These calculated values have been blurred a little, so none is exact

{"formula": "ferroelectric orthorhombic HfO2", "case": "Zr on Hf's site next to a vacancy of O", "xc": "approximate HSE06", "binding energy (positive if they attract) (between neutral defects) [eV]": 0.05}
{"formula": "α-Al2O3", "case": "one Cl atom in place of a host O atom paired with the C_O substitutional defect at nearest-neighbour distance", "xc": "approximate HSE06", "remark": "C_O–Cl_O(-1) has rearranged away from the named sites", "pair binding energy at total charge -1 [eV]": 2.28}
{"formula": "wurtzite GaN", "sg": "P63mc", "case": "first-neighbour pair formed by C at a site normally held by N and the N vacancy", "xc": "approximate HSE06", "binding energy of the complex formed via C_N(-1) + v_N(+1) → C_N–v_N(0) [eV]": 0.8}
{"formula": "diamond cubic Si", "sg": "Fd-3m", "case": "nearest-neighbour configuration of the Ni_i defect and Se at a site normally held by Si", "xc": "approximate HSE06", "complex binding energy with E_F at mid-gap [eV]": 0.28}
{"formula": "4H-SiC", "case": "F on the C site next to a Mg atom occupying a Si site", "xc": "approximate HSE06", "binding energy (positive if they attract) (Fermi level at the valence band's top) [eV]": 2.06}